B₁₀Mo₆Rh₅W₄ (#150) | ML-r²SCAN, quasi-harmonic to first order | direction-averaged linear expansion coefficient α_L(300 K) computed with the r2SCAN functional 5.9 ppm/K